Approximate values from a learned model (not first-principles results):

When SnTa2Se4 [C2/m] is calculated with ML-r²SCAN+rVV10, the shear modulus is 27.6 GPa.
When YRh5 on GaAs(001) is calculated with ML-DFT-r2SCAN, the interfacial energy is -0.74 J m⁻².
When Cr(110) on a LiF(110) (rock salt structure) substrate is calculated with ML-r²SCAN+rVV10 (remark: this method failed a lab check), the work of separation W_sep is 0.75 J m⁻².
When the Au(111)/TeO2(110) interface, coincidence cell 2 is calculated with ML-r²SCAN+rVV10 with HSE06 band edges (remark: this method failed a lab check), the Schottky barrier Φ_n is 2.24 eV.